Surrogate-model predictions

At the surrogate r2SCAN level, As migration by the vacancy mechanism in GaP in F-43m (zinc-blende, on P's site, paired with a vacancy of P, charge -1) shows a migration barrier of 2.76 eV. At the ML-r2SCAN level, Zr hopping between interstitial positions in Si (q=+4) shows a migration barrier of 1.7 eV. According to estimated r2SCAN, N hopping between interstitial positions in AlLaO₃ in R3̄c (rhombohedral, q=+1) has a migration barrier of 1.79 eV. According to surrogate r2SCAN, O migration by the interstitial mechanism in SiGe in F-43m (ordered zinc-blende, charge -2) has a migration barrier of 1.67 eV. At the ML-estimated r2SCAN level, Re migration by the vacancy mechanism in W in Im-3m (bcc, on W's site, paired with a vacancy of W) shows a migration barrier of 2.05 eV. At the surrogate HSE06 level, Te hopping between interstitial positions in ZrO₂ in P4₂/nmc (tetragonal, q=-2) shows a migration barrier of 1.26 eV. According to estimated r2SCAN, Na hopping between interstitial positions in TaLiO₃ in R3c (rhombohedral, q=+1) has a migration barrier of 1.5 eV. According to ML-estimated r2SCAN, V(Ga)-mediated Ta(Ga) diffusion in GaSb (q=+2) has a migration barrier of 1.82 eV.